Estimates, from a fitted model

The room-temperature ML-estimated direct gap for SnS0.91Se0.09 is approximately 1.21 electron volts.